A machine-learned model estimated all of the following values to approximate the stated functional; they are not calculations or measurements. Some random noise has been added.

The ML-predicted r2SCAN result for the segregation energy (dopant energy at the best interface site minus that inside the semiconductor) of P occupying one Si site at the boundary between Si(111) and a film of HfGe (FeB type) (remark: an idealized interface) is -0.70 eV.
ML-predicted HSE06 pair dissociation energy (energy needed to split the neutral pair into isolated neutral defects) for the nearest-neighbour configuration of the Ru_i defect and the Re-on-Al substitution in α-Al2O3: about 1.30 eV.
We report the ML-predicted HSE06 binding energy (separated minus paired, all defects neutral) for the 1NN complex of one N atom in place of a host O atom with an extra vanadium atom between lattice sites in InGaZnO4 (P2/m) as 3.63 eV.
The segregation energy (minimum dopant energy over interface sites minus its energy within the semiconductor) for an interface between CaGe (CrB type) and Si(110) containing an interstitial Pd atom (remark: an idealized interface), according to ML-predicted r2SCAN, is about -1.89 eV.
If you need the relaxed separation energy per unit area for Ta(110)/M′-fergusonite-type YTaO4(010) with 6.5 atoms/nm² of C between film and substrate (remark: not checked against measurements), ML-predicted r2SCAN gives 0.1 J/m2.
This section concerns a pair of adjacent defects in MgO (Fm-3m) comprising a single Sr atom replacing Mg and one N atom in place of a host O atom, whose neutral-pair binding energy (positive when the pair is more stable than its separate neutral parts) in ML-predicted HSE06 is 0.39 eV.
Based on ML-predicted r2SCAN+rVV10, the relaxed separation work for the K(110)/B-ended CuAl2-type Ta2B(001) stack with 6.7 atoms/nm² of B between the layers (remark: this method has passed no lab check, and failed one on pairs that react) is estimated at about 1.8 J/m².
Checked the ML-predicted HSE06 total complex binding energy (summed formation energies of the neutral constituents minus that of the neutral cluster) for a single AsGaV defect in Ge (Fd-3m) and got 2.13 eV.
We consider an extra Li atom between lattice sites at the boundary between Si(110) and a film of Ir (fcc) (remark: an idealized interface), for which the ML-predicted r2SCAN segregation energy (energy change on moving the dopant from inside the semiconductor to its most stable interface site) is about -0.5 eV.
The value we adopt for the ML-predicted r2SCAN+rVV10 interfacial work of separation (both surfaces relaxed, impurity retained by the one that binds it more strongly) of a film of Mo(110) on rock salt-type NbC(001) with 1.1e15 atoms/cm² of C at the interface (remark: this method has passed no lab check, and failed one on pairs that react) is 2.2 J/m2.
Evaluating the pair binding energy (neutral charge states, negative if unbound) for the Hf-on-Si substitution and interstitial Zr side by side in SiGe with ML-predicted HSE06 gives 1.22 eV.
The entry for a defect pair in crystalline InGaZnO4, with Ga and Zn ordered in rows with the Mn interstitial next to interstitial Ag (remark: all defects neutral) records the ML-predicted HSE06 pair binding energy as about 0.34 eV.
The table lists the ML-predicted HSE06 association energy (energy released on pairing, with all species neutral) for one W atom in place of a host Ge atom and a single Ga atom replacing Si side by side in SiGe (F-43m) as 0.0 eV.
The short answer is that the ML-predicted r2SCAN bulk-to-interface segregation energy for one O atom in an interstitial position at the YGe/SiGe(110) interface (remark: an idealized interface) is -3.09 eV.
Estimated binding energy (energy released when two neutral defects form a neutral pair) for Ti at a site normally held by Si adjacent to Li at an interstitial site in silicon (ML-predicted HSE06): about 0.9 eV.
The ML-predicted r2SCAN result for the bulk-to-interface transfer energy (dopant energy at the best interface site minus that in the semiconductor) of the YPt3/Ge(111) heterointerface hosting substitutional As on the Ge site (remark: an idealized interface) is -1.6 eV.
In the case of Zr at an interstitial site at the interface of Zn on Ge(001) (remark: an idealized interface), the segregation energy from ML-predicted r2SCAN is about -2.74 eV.
The segregation energy (energy change on moving the dopant from inside the semiconductor to its most stable interface site) obtained with ML-predicted r2SCAN for Sc3Si5 on Si(001) with interstitial Zr at the interface (remark: an idealized interface) is -1.60 eV.
